- In0.4375Ga0.5625As0.0625P0.9375/AlAs0.3125P0.625Sb0.0625 on GaAs(001): ML-HSE06 with spin–orbit coupling (remark: this method failed a lab check) conduction band offset Ec(AlAs0.3125P0.625Sb0.0625) − Ec(In0.4375Ga0.5625As0.0625P0.9375) -0.31 eV
- PtCe7O16 (space group P1): ML-DFT (r2SCAN) bulk modulus B 180 GPa
- ordered Ba2Al0.4In0.6CuS4 (space group P2_1/m): ML-DD-RSH-CAM with spin-orbit coupling estimated Eg 3.00 eV
- bilayer Sb2TeS2: ML-r²SCAN+rVV10 (remark: this method failed a lab check) work of adhesion 0.298 J m-2
- ThPtTe(001) surface (space group P4/nmm): ML-DFT (r2SCAN) vacuum work function 4.31 eV
- BaAg2Nb2O7 (space group Imm2): ML-DFT (r2SCAN) valence-band hole effective mass 2.54 m_0
- Sm2As4O9 (space group P-1), S-on-As substitution: an ML model of the study of a defect (r²SCAN+rVV10, against HSE06's band edges) (remark: further charges may be stable) defect formation energy for a midgap Fermi level, minimized over the allowed atomic chemical potentials 1.79 eV
- TiAl(101)–ZrO2-terminated BaZrO3(001) interface: ML-r²SCAN+rVV10 (remark: this method failed a lab check) interfacial work of separation 1.43 J m-2